Machine-learning estimates, not calculations

Task: estimate the ML-predicted r²SCAN+rVV10 result for I4/mcm Ni2B(110) on P-3m1 CaO2H2(0001) (remark: this method failed a lab check: work of separation).
Answer: work of interfacial separation 0.64 J/m²

Task: estimate the ML-predicted r²SCAN+rVV10 result for I-42d CdSiAs2 (110) grown on R-3m RbLaS2 (10-11).
Answer: work of interfacial separation 0.44 J/m²

Q: What does ML-predicted r²SCAN+rVV10 give for R-3m LiPb (01-12) grown on Ibam Ba2ZnAs2 (010) (remark: this method failed a lab check: work of separation)?
A: The work of interfacial separation is 0.66 J/m².

Task: estimate the ML-predicted r²SCAN+rVV10 result for Pm-3m TmAu (111) grown on Cmc2_1 Si2N2O (010) (remark: this method failed a lab check: work of separation).
Answer: work of interfacial separation 3.11 J/m²

Task: estimate the ML-predicted r²SCAN+rVV10 result for P6_3/mmc Hf (10-11) grown on Pm-3m ZrRu (111).
Answer: work of interfacial separation 4.66 J/m²

Q: What does ML-predicted r²SCAN+rVV10 give for the Ca (001)–LaGaO3 (010) interface (remark: this method failed a lab check: a work of adhesion's change between two substrates)?
A: The work of separation (WoS) is 3.36 J/m².

Task: estimate the ML-predicted r²SCAN+rVV10 result for Fm-3m VN (100) grown on P6_3/mmc Ti (10-10).
Answer: work of interfacial separation 4.63 J/m²

Q: What does ML-predicted r²SCAN+rVV10 give for Fd-3m Bi2Ir2O7 (100) grown on P-43m Cu3VS4 (100) (remark: this method failed a lab check: work of separation)?
A: The work of interfacial separation is 1.09 J/m².

Task: estimate the ML-predicted r²SCAN+rVV10 result for P63/mmc Hf(0001) on P6/mmm SrAg5(10-10).
Answer: work of interfacial separation 2.6 J/m²

Q: What does ML-predicted r²SCAN+rVV10 give for I4/mcm Fe2B (001) grown on P-3m1 Pd3P2S8 (0001) (remark: this method failed a lab check: work of separation)?
A: The work of interfacial separation is 1.05 J/m².

Task: estimate the ML-predicted r²SCAN+rVV10 result for Fm-3m ThN (111) grown on R-3c Ga2O3 (0001) (remark: this method failed a lab check: work of separation).
Answer: work of interfacial separation 2.91 J/m²

Q: What does ML-predicted r²SCAN+rVV10 give for Im-3m W (110) grown on Cmce Ga (100)?
A: The work of interfacial separation is 3.49 J/m².